| Formula | Method | Remark | Gravimetric density [g/cm3] |
|---|---|---|---|
| amorphous Nb0.69Ba0.19Hf0.12O2.155 | ML-r2SCAN+rVV10 | a learned potential made the glass | 5.1 |